Machine-learning estimates:

[ML-r²SCAN] interface between NbCrN and Si(110), with interfacial As: interface energy E_int = 0.43 J m-2
[ML-r²SCAN] interface between RuAl and CdS(0001): interface energy E_int = 0.71 J m-2
[ML-r²SCAN] interface between ScPt₃ and AlAs(001): interface energy E_int = 0.46 J m-2
[ML-r²SCAN] interface between AuZn and Si(001): interface energy E_int = 0.78 J m-2
[ML-r²SCAN] interface between Cr₃Ga and Ge(001): interface energy E_int = 1.57 J m-2
[ML-r²SCAN] ErS on GaN(10-10): interface energy E_int = 0.32 J m-2
[ML-r²SCAN] interface between Mo and H-terminated diamond(001): interface energy E_int = 3.37 J m-2
[ML-r²SCAN] interface between Ni₂In and ZnO(0001̄): interface energy E_int = 0.69 J m-2
[ML-r²SCAN] interface between Nb₃Ir and InP(110): interface energy E_int = 0.59 J m-2
[ML-r²SCAN] NbPd3 on AlP(001): interface energy E_int = 0.60 J m-2
[ML-r²SCAN] interface between ScCu and BeTe(110): interface energy E_int = -0.59 J m-2
[ML-r²SCAN] TiCu2Al on CdS(10-10): interface energy E_int = 0.26 J m-2